To the reader: each result here is what a machine-learned model estimates the named functional would give, not a calculation or measurement. Some random noise has been added.

In ML-predicted r2SCAN+rVV10, the relaxed interfacial work of separation associated with the Cu(001)/valentinite-type Sb2O3(100) interface after the addition of 6.8 atoms/nm² of B (remark: this method failed a lab check: a work of adhesion's change between two substrates) is 1.0 J/m2.
Evaluating the film-substrate work of separation (including relaxation, with the impurity remaining on the surface where it is more stable) for the W(110)/Mn5Si3-type Ti5Si3(10-10) junction incorporating 3/4 ML of Mn (remark: this method has passed no lab check, and failed one on pairs that react) with ML-predicted r2SCAN+rVV10 gives 4.9 J/m².
The relaxed separation energy per unit area for an interface holding 6.3 O atoms per square nanometre between In(101) and NbSi2(0001) (C40 structure) (remark: this method has passed no lab check, and failed one on pairs that react), according to ML-predicted r2SCAN+rVV10, is about 1.1 J/m2.
In this work, the relaxed film-substrate work of separation for Y(0001) deposited over a sheet density of 2.9e14 B atoms per cm² on ε-TaN-type TaN(10-11) (remark: not checked against measurements) at the ML-predicted r2SCAN level is 3.0 J/m2.
We consider the In(101)/polar orthorhombic hafnia-type HfO2(100) interface with 13.2 atoms/nm² of Al (remark: this method failed a lab check: a work of adhesion's change between two substrates), for which the ML-predicted r2SCAN+rVV10 relaxed separation work (lower of the values for leaving the impurity on the film or on the substrate) is 1.1 J/m2.
Checked the ML-predicted r2SCAN+rVV10 interfacial work of separation for the Al(111)-on-HfSi2(111) (C49 structure) interface carrying 1/3 ML of O (remark: this method has passed no lab check, and failed one on pairs that react) and got 1.6 J/m2.
Based on ML-predicted r2SCAN+rVV10, the relaxed work of adhesion for an interface holding Si at an areal density of 8.4 nm^-2 between Au(001) and RuSi(110) (caesium chloride structure) (remark: this method has passed no lab check, and failed one on pairs that react) is estimated at 2.65 J/m2.
For a system consisting of RuAl(110) on Al2O3(100) (β-gallia structure) with C at 8.2 atoms per nm² trapped beneath the film (remark: this method failed a lab check: a work of adhesion's change between two substrates), the ML-predicted r2SCAN+rVV10 work of separation after relaxation is 0.4 J/m².
In the ML-predicted r2SCAN+rVV10 description of an interface holding S at a dose of 1.1e15 cm^-2 between Ir(111) and TiO2(101) (rutile structure) (remark: this method failed a lab check: a work of adhesion's change between two substrates), the interfacial work of separation (both surfaces relaxed, impurity retained by the one that binds it more strongly) is about 0.3 J/m2.
As for the Au(111)/MoN-ended δ-MoN-type MoN(11-20) boundary decorated with H at a dose of 5.4e14 cm^-2 (remark: this method has passed no lab check, and failed one on pairs that react), the separation energy per unit area (after relaxation, impurity kept on the side that minimizes the energy) with ML-predicted r2SCAN+rVV10 comes out at about 1.66 J/m².
In this work, the relaxed work of separation (cost per unit area of detaching the film, with the impurity on the more favourable face) for La2SiO5(-101) (X1 oxyorthosilicate structure) covered first with an amount of N equivalent to 1/2 ML and then with W(110) (remark: not checked against measurements) at the ML-predicted r2SCAN level is 0.8 J/m².
For reference, the ML-predicted r2SCAN interfacial work of separation (both surfaces relaxed, impurity retained by the one that binds it more strongly) for a film of Sn(100) on HfC(001) (rock salt structure) with 0.17 ML of Zr at the interface (remark: not checked against measurements) is 1.7 J/m².
